Estimates, from a fitted model

For each compound: ML-estimated coefficient of linear thermal expansion [10⁻⁶ K⁻¹]; ML-estimated modulus of compression [gigapascals]
Cr₂PtO₄: 6.2 200
RhIn₂: 13.6 110
GeNiO₃: 9.0 200
Co₂Re₂O₇: 6.3 220
Ni₀.₇Zn₀.₃O: 11.4 190
Gd3Sc2In3O12: 8.2 160
LuV₃PO₉: 8.2 130
LiBi3Se5: 18.5 41
BaGa₂SnS₆: 10.7 38
V3.3Ga0.7: 9.2 160
Sn(MoO₄)₂ (No. 198): 0.7 46
Ga₀.₃₅Zn₀.₆₅: 22.8 74
Sr₂BaO₃: 14.4 80
HoB2Si2: 8.7 140
Si₂H₃S₄N₅: 22.1 13
Zn9Ag2Te3Se7: 9.1 56
Te₀.₈₇Se₀.₁₃: 26.2 20
Ce2Ti2O5Te2: 12.8 70
Pt₂CS: 7.4 120
La₀.₃Y₀.₇: 9.2 36
Sr₂Co₂PO₉: 10.9 79
Ce0.9Mn0.1PRu2C: 8.7 170
KVGeO₅ (No. 33): 11.0 63
Ba6In4.9Al0.1W: 19.0 25
C₃N (No. 65): 12.5 43
Zn₀.₇₄Ni₀.₂₆O: 12.1 170
Pr2Cr2Si2N: 11.3 110
Mn₀.₂₁Fe₀.₇₉: 11.9 140
Ca₂Ce₂Se₂O₃: 11.7 80
ScSbO₃ (No. 15): 9.6 66
Fe11.5Pd11.5C6: 12.2 190
MgTi₃Cl₁₄: 27.5 11